These calculated values have been blurred a little, so none is exact

With approximate HSE06, we obtain for the (Si_Hf + Zr_Hf) complex in monoclinic hafnium dioxide in P21/c (remark: some electrons of Si_Hf–Zr_Hf(-2) may be the host's own) a double acceptor level (−/2−) above E_v of 4.77 eV.
Calculations on the (Sc_Si + F_i) complex in 4H-carborundum with approximate HSE06 yield a transition level (0/2−) above E_v of 1.13 eV.
With approximate HSE06, we obtain for the (Ga_Al + H_i) complex in alpha-aluminium oxide in R-3c a transition level (+/−) above E_v of 5.33 eV.
With approximate HSE06, we obtain for a V_Zn center in zinc-blende ZnS in F-43m a transition level (0/2−) above E_v of 1.13 eV.
With approximate HSE06, we obtain for Cl on O's site in cubic Y2O3 in Ia-3 a donor level (+/0) above E_v of 4.42 eV.
Calculations on Mg on C's site next to interstitial H in C in Fd-3m with approximate HSE06 yield an acceptor level (0/−) above E_v of 1.83 eV.
With approximate HSE06, we obtain for the (O_As + Si_Ga) complex in zinc-blende gallium(III) arsenide in F-43m (remark: O_As–Si_Ga(-2) has rearranged away from the named sites) a transition level (0/2−) above E_v of 0.99 eV.
Calculations on Mg on Al's site next to Mg on Al's site in rhombohedral LaAlO3 in R-3c with approximate HSE06 (remark: the host may rearrange around Mg_Al–Mg_Al(+2); the host may rearrange around Mg_Al–Mg_Al(+1)) yield a double donor level (2+/+) above E_v of 0.55 eV.
With approximate HSE06, we obtain for the (In_Si + O_i) complex in elemental silicon-I a donor level (+/0) above E_v of 0.08 eV.
With approximate HSE06, we obtain for N on Se's site in 2H-WSe2 in P63/mmc (remark: at or just beyond a band edge in HSE06) a donor level (+/0) above E_v of 0.13 eV.
Calculations on As on Si's site next to C on O's site in alpha-quartz SiO2 in P3221 with approximate HSE06 (remark: As_Si–C_O(-3) has rearranged away from the named sites; the host may rearrange around As_Si–C_O(-3); As_Si–C_O(-3) may not be converged; As_Si–C_O can rearrange into a lower defect) yield a transition level (−/3−) above E_v of 6.94 eV.
Calculations on the (Cl_O + Hf_Zr) complex in monoclinic zirconium oxide with approximate HSE06 yield a donor level (+/0) above E_v of 5.25 eV.
With approximate HSE06, we obtain for the (B_Ga + B_Ga) complex in wurtzite gallium(III) nitride a donor level (+/0) above E_v of 0.42 eV.
Calculations on the (W_Hf + O_i) complex in monoclinic hafnium zirconate (HfZrO4) in Pc (ordered alloy structure) with approximate HSE06 yield an acceptor level (0/−) above E_v of 3.13 eV.
With approximate HSE06, we obtain for the (Zr_Al + N_i) complex in wurtzite aluminium nitride in P63mc a donor level (+/0) above E_v of 1.83 eV.
Calculations on the (Li_Ga + H_i) complex in β-gallia with approximate HSE06 (remark: the host may rearrange around Li_Ga–H_i(+2)) yield a double donor level (2+/+) above E_v of 0.59 eV.